Estimates for ideal, clean interfaces

LaSe(100) [Fm-3m]/CaCl2(010) [Pnnm] junction by surrogate r2SCAN+rVV10 (remark: this method failed a lab check: work of separation) → work of separation 0.36 J m⁻²
ZrS(001) [P4/nmm]/TiSi(110) [Pnma] junction by surrogate r2SCAN+rVV10 → work of separation 0.94 J m⁻²
MoS2(0001) [R3m]/ThS2(001) [Pnma] junction by surrogate r2SCAN+rVV10 → work of separation 0.4 J m⁻²
Cu2CdGeS4(110) [Pmn21]/AlN(10-10) [P63mc] junction by surrogate r2SCAN+rVV10 → work of separation 0.95 J m⁻²
CaAg(001) [Cmcm]/TaNi3(100) [Pmmn] junction by surrogate r2SCAN+rVV10 → work of separation 2.5 J m⁻²
Cu3TaSe4(100) [P-43m]/NaYS2(10-14) [R-3m] junction by surrogate r2SCAN+rVV10 → work of separation 0.86 J m⁻²
Cu(111) [Fm-3m]/NiSb(0001) [P63/mmc] junction by surrogate r2SCAN+rVV10 → work of separation 3.02 J m⁻²
TiRe(100) [Pm-3m]/TaNi2(110) [I4/mmm] junction by surrogate r2SCAN+rVV10 → work of separation 5.35 J m⁻²
R-3m AgScO2(01-12) on F-43m CuCl(110) by surrogate r2SCAN+rVV10 → work of separation 0.62 J m⁻²
Na(110) deposited on V-terminated A15-structured V3Si(001) by surrogate r2SCAN+rVV10 (remark: this method has passed no lab check, and failed one on pairs that react) → work of separation 1.13 J m⁻²
Na2O(110) [Fm-3m]/Ga2Te5(101) [I4/m] junction by surrogate r2SCAN+rVV10 → work of separation 1.26 J m⁻²
ThTe(110) [Pm-3m]/Ni2In3(0001) [P-3m1] junction by surrogate r2SCAN+rVV10 → work of separation 1.73 J m⁻²
AuZn(110) [Pm-3m]/PtS2(0001) [P-3m1] junction by surrogate r2SCAN+rVV10 (remark: this method failed a lab check: work of separation) → work of separation 0.72 J m⁻²
TiAl(101) deposited on SiC(110) (zinc blende type) by surrogate r2SCAN+rVV10 (remark: this method failed its lab check) → work of separation 3.46 J m⁻²
InTe(111) [Fm-3m]/Ba5Ta4O15(0001) [P-3m1] junction by surrogate r2SCAN+rVV10 (remark: this method failed a lab check: work of separation) → work of separation 0.36 J m⁻²
La(001) on LiNbO3(11−20) (lithium niobate structure) by surrogate r2SCAN+rVV10 (remark: this method failed a lab check: a work of adhesion's change between two substrates) → work of separation 1.84 J m⁻²